Surrogate-model predictions

Within ML-r2SCAN+rVV10, TiSi2 (001) (Fddd)/face-centered cubic Au (110) is found to have a work of separation of 2.74 J/m². Within ML-r2SCAN+rVV10, tetragonal MnGa (001)/cubic PbS (100) (remark: this method failed a lab check: work of separation) is found to have a work of separation of 1.84 J/m². cubic PbSe (100)/orthorhombic Cu2ZnSiS4 (010) was studied in ML-r2SCAN+rVV10, where its work of separation equals 0.36 J/m². hexagonal LaCu2 (0001)/rhombohedral As (0001) was studied in ML-r2SCAN+rVV10, where its work of separation equals 1.67 J/m². Within ML-r2SCAN+rVV10, cubic HfRu (100)/stannite-type Cu2CdGeTe4 (001) (remark: this method failed a lab check: work of separation) is found to have a work of separation of 2.82 J/m². cubic GaAs (110)/cubic CoAl2O4 (110) was studied in ML-r2SCAN+rVV10, where its work of separation equals 1.29 J/m². cubic LaMg (100)/orthorhombic AuSn4 (010) was studied in ML-r2SCAN+rVV10, where its work of separation equals 2.2 J/m². Within ML-r2SCAN+rVV10, Im-3m Li(100) on I-43d Y2C3(110) is found to have a work of separation of 1.62 J/m².